Properties predicted by machine learning for known or invented materials (not calculations):

ML-r²SCAN predicts that Cu$_{4}$LaGe$_{2}$ in Cmmm has a saturation magnetisation μ_0M_s of 0.04 T.
ML-r²SCAN predicts that MgHfMn2 in P4/mmm has a saturation magnetisation μ_0M_s of 0.17 T.